Calculated results with some random noise added

rutile GeO2 (space group P42/mnm), complex of As at a Ge site and N in place of one O atom; approximate HSE06 (remark: As_Ge–N_O(+6) may not be converged; the host may rearrange around As_Ge–N_O(+6); N_O(+5) can rearrange into a lower defect; N_O(+5) may not be converged; the host may rearrange around N_O(+5)); binding energy (positive if they attract) (As_Ge(+1) + N_O(+5) → As_Ge–N_O(+6)) -1.05 eV